# Output of a DFT surrogate for known or invented materials (not first-principles results)

## AlSb0.4375As0.5625/In0.4375Al0.3125Ga0.25As heterostructure (substrate: In0.875Ga0.125As(001))
ML-HSE06 + SOC results
remark: this method failed a lab check
ΔE_v (first layer relative to the second layer): 0.02 eV